Output of a DFT surrogate for materials that may not exist (not simulated directly):

formula	functional	remark	electron barrier from the first layer into the second [eV]
In0.4375Ga0.5625As/AlAs0.5625Sb0.4375 on InP0.75Sb0.25(001)	ML-HSE06 + spin-orbit coupling	this method failed a lab check	0.89
In0.625Al0.125Ga0.25P/In0.25Al0.625Ga0.125As heterostructure, (001) orientation, at the in-plane lattice constant of In0.125Al0.875As	ML-HSE06 + spin-orbit coupling	this method failed a lab check	0.21
InxGa1−xAs (x = 0.5)/InxAl1−xAs (x = 0.4375) heterostructure, (001) orientation, at the in-plane lattice constant of In0.375Al0.625As	ML-HSE06 + spin-orbit coupling	this method failed a lab check	0.58
In0.1875Al0.1875Ga0.625As/AlAs0.125Sb0.875 on ZnTe(110)	ML-HSE06 + spin-orbit coupling	this method failed a lab check	1.15
GaAs1−xPx (x = 0.6875)/AlAs1−xPx (x = 0.875) heterostructure, (001) orientation, at the in-plane lattice constant of Si0.03125Ge0.96875	ML-HSE06 + spin-orbit coupling	this method failed a lab check	-0.44
In0.6875Al0.125Ga0.1875As0.875Sb0.125/InxAl1−xSb (x = 0.4375) heterostructure, (001) orientation, at the in-plane lattice constant of In0.8125Al0.1875Sb	ML-HSE06 + spin-orbit coupling	this method failed a lab check	1.21
In0.125Ga0.875As0.6875P0.3125/In0.125Al0.1875Ga0.6875As0.8125P0.1875 heterostructure, (110) orientation, at the in-plane lattice constant of Ge	ML-HSE06 + spin-orbit coupling	this method failed a lab check	0.12
In0.4375Ga0.5625As0.1875P0.8125/GaAs1−xSbx (x = 0.4375) heterostructure, (001) orientation, at the in-plane lattice constant of AlAs0.6875Sb0.3125	ML-HSE06 + spin-orbit coupling	this method failed a lab check	0.01